Estimated by a model fitted to DFT

| compound | system | theory | remark | (0/+) charge transition level below the CBM [eV] |
|---|---|---|---|---|
| aluminum nitride (AlN) | pair made of a Zr substitutional on Al and an As substitutional on N | ML-estimated HSE06 | shallow levels aren't counted | 1.29 |